Estimates from a network trained on simulations for materials that may not exist.

CaLa4Mg8Ni2Ru [R3m] | ML-r2SCAN | reflectance (450 nm): 57.8 %